Machine-learning estimates, not calculations

estimated HSE06 predicts that the Al_Ti-Cu_i pair in anatase TiO2 has an energy lowering upon pairing, Al_Ti(+1) + Cu_i(+2) → Al_Ti–Cu_i(+3) of 0.4 eV.
estimated HSE06 predicts that interstitial C in the first coordination shell of Ba substituting for Al in cubic AlAs has a neutral-state association energy of 0.87 eV.